Properties predicted by machine learning for materials that may not exist (not simulated directly)

* Cu₃VZn₉ in C2/m, no. 12: ML-DFT (r2SCAN) colour CIELAB (L*) 81.6
* Ge₇Sn₂ in P3̄1m, no. 162: ML-DFT (r2SCAN) colour CIELAB (L*) 75.6